According to ML-r2SCAN+rVV10, Sr2CaAs2 [P-3m1] has an effective mass of holes in the a–b plane of 1.4 m_0. At the ML-r2SCAN level, trigonal Ca1 S3 Zn2 [P-3m1, No. 164] shows an effective mass of holes in the a–b plane of 0.9 m_0. At the ML-r2SCAN+rVV10 level, trigonal Nd2 S2 Se1 [P-3m1, No. 164] shows an effective mass of holes in the a–b plane of 0.9 m_0. At the ML-r2SCAN level, rhombohedral Bi1 Ca2 O6 Sm1 [R3, No. 146] shows an effective mass of holes in the a–b plane of 5 m_0. According to ML-r2SCAN+U, ZnSrGeO4 [P4122] has an effective mass of holes in the a–b plane of 2.7 m_0. At the ML-r2SCAN+rVV10 level, rhombohedral As6 Os5 Pb1 S12 [R3, No. 146] shows an effective mass of holes in the a–b plane of 1.6 m_0. At the ML-r2SCAN level, trigonal B2 Cl1 F1 Mn4 O6 [P-3m1, No. 164] shows an effective mass of holes in the a–b plane of 5 m_0. According to ML-r2SCAN, trigonal dysprosium oxysulfide [P-3m1, No. 164] has an effective mass of holes in the a–b plane of 0.7 m_0. According to ML-r2SCAN, Mg2SnF6 [P-31m] has an effective mass of holes in the a–b plane of 1.6 m_0. At the ML-r2SCAN+rVV10 level, SrAl2Te4 [I4/m] shows an effective mass of holes in the a–b plane of 0.7 m_0. According to ML-r2SCAN, trigonal Hf3 K4 Na2 O24 P6 [P-3, No. 147] has an effective mass of holes in the a–b plane of 15 m_0. At the ML-r2SCAN level, trigonal F15 K1 Nb3 Pd1 Rb1 [P312, No. 149] shows an effective mass of holes in the a–b plane of 27 m_0. According to ML-r2SCAN, tetragonal Al1 Cu2 In1 Se4 [I-4, No. 82] has an effective mass of holes in the a–b plane of 0.9 m_0. At the ML-r2SCAN+U level, trigonal Ga1 Ho1 O6 Te1 [P-31c, No. 163] shows an effective mass of holes in the a–b plane of 8 m_0. At the ML-r2SCAN level, Sr4Nb2WO12 [R3m] shows an effective mass of holes in the a–b plane of 2.9 m_0. At the ML-r2SCAN+rVV10 level, rhombohedral Br6 Hg1 Pb1 Rb2 [R-3, No. 148] shows an effective mass of holes in the a–b plane of 0.7 m_0. According to ML-r2SCAN+rVV10, tetragonal As4 Ca3 Na4 Sr1 [P4/nmm, No. 129] has an effective mass of holes in the a–b plane of 1.0 m_0. According to ML-r2SCAN+rVV10, trigonal Br6 Cl1 Re3 Se1 [P3m1, No. 156] has an effective mass of holes in the a–b plane of 9 m_0. According to ML-r2SCAN+U, tetragonal Bi1 O5 Sr2 Tl1 [P4/mmm, No. 123] has an effective mass of holes in the a–b plane of 0.6 m_0. According to ML-r2SCAN, Ba4AcTiNb3O15 [P3m1] has an effective mass of holes in the a–b plane of 3 m_0. According to ML-r2SCAN+rVV10, tetragonal Cd2 Ga1 Se4 Ti1 [I-42m, No. 121] has an effective mass of holes in the a–b plane of 3 m_0. At the ML-r2SCAN+rVV10 level, trigonal Cl10 Cs1 Li2 Pu1 Rh1 [P-31c, No. 163] shows an effective mass of holes in the a–b plane of 10 m_0. At the ML-r2SCAN level, Rb2NaNpO6 [P31m] shows an effective mass of holes in the a–b plane of 6 m_0. According to ML-r2SCAN, hexagonal zirconium carbide [P63mc, No. 186] has an effective mass of holes in the a–b plane of 0.8 m_0. At the ML-r2SCAN level, HfZr2Ni4Bi2Sb2 [I-42m] shows an effective mass of holes in the a–b plane of 0.6 m_0. At the ML-r2SCAN+U level, tetragonal As1 O6 Sb1 Zn1 [I41/amd, No. 141] shows an effective mass of holes in the a–b plane of 4 m_0. At the ML-r2SCAN level, trigonal F6 Mg2 Pb1 [P-31m, No. 162] shows an effective mass of holes in the a–b plane of 1.5 m_0. At the ML-r2SCAN+rVV10 level, rhombohedral Bi6 Pb1 Se10 [R-3m, No. 166] shows an effective mass of holes in the a–b plane of 0.3 m_0. According to ML-r2SCAN+rVV10, rhombohedral Hg3 Lu2 Pb1 S6 Te1 [R-3, No. 148] has an effective mass of holes in the a–b plane of 0.8 m_0. According to ML-r2SCAN+rVV10, K3Y3PaS8 [R-3m] has an effective mass of holes in the a–b plane of 15 m_0. According to ML-r2SCAN, 2H delafossite silver aluminate has an effective mass of holes in the a–b plane of 2.0 m_0. According to ML-r2SCAN, tetragonal As1 Be1 F1 Hg1 [P4/nmm, No. 129] has an effective mass of holes in the a–b plane of 0.26 m_0.